* InSbS (Imm2), (100) slab: ML-r2SCAN+rVV10 ionization potential 5.21 eV
* K2SiTeS2 (Pnma), (201) surface: ML-r2SCAN+rVV10 ionization potential 4.46 eV
* ZnCuO2 (R-3m), (10-14) slab: ML-r2SCAN ionization potential 4.94 eV
* Li2In2SiS6 (Cc), (101) slab: ML-r2SCAN ionization potential 6.21 eV
* SiHg2Cl2O2 (P1), (10-1) slab: ML-r2SCAN+rVV10 ionization potential 7.17 eV
* CsZnIn2P3 (Ama2), (010) slab: ML-r2SCAN ionization potential 3.82 eV
* ordered CdSe0.8S0.2 (I-4), (211) slab: ML-r2SCAN+rVV10 ionization potential 5.95 eV
* Rb2SnSb2 (Ibam), (100) surface: ML-r2SCAN ionization potential 3.00 eV
* KLaS2 (R-3m), (10-14) slab: ML-r2SCAN+rVV10 ionization potential 4.96 eV
* Sr2Ca3Ta4O15 (P-3m1), (0001) slab: ML-r2SCAN ionization potential 5.61 eV
* C5H4 (I-42m), (101) slab: ML-r2SCAN ionization potential 5.29 eV
* HgAsO3 (P-31m), (0001) surface: ML-r2SCAN ionization potential 6.43 eV
* ordered Zn0.5Cd0.5Te0.25Se0.75 (C2), (10-1) slab: ML-r2SCAN+rVV10 ionization potential 5.81 eV
* LuY2CoO6 (P-1), (1-10) slab: ML-r2SCAN ionization potential 5.11 eV
* SrAlGa3AgP5 (C2/m), (010) slab: ML-r2SCAN+rVV10 ionization potential 4.59 eV
* YSiSe3 (P-31m), (0001) surface: ML-r2SCAN+rVV10 ionization potential 6.52 eV
* ordered GaAs0.5P0.5 (P-4m2), (101) slab: ML-r2SCAN ionization potential 5.28 eV
* In3Si2C2N3 (R3m), (11-20) slab: ML-r2SCAN ionization potential 4.69 eV
* Li4BaP2 (R-3m), (10-17) surface: ML-r2SCAN ionization potential 3.19 eV
* NaGdTi2O6 (P-1), (010) slab: ML-r2SCAN ionization potential 6.05 eV
* Na6MnV2O12 (Pmc21), (010) slab: ML-r2SCAN ionization potential 5.28 eV
* NiSO4 (Cmcm), (112) slab: ML-r2SCAN+U ionization potential 7.94 eV
* Hg3MnTe4 (I-42m), (001) slab: ML-r2SCAN+rVV10 ionization potential 5.31 eV
* Rb4Al2S5 (Pna21), (210) slab: ML-r2SCAN ionization potential 3.79 eV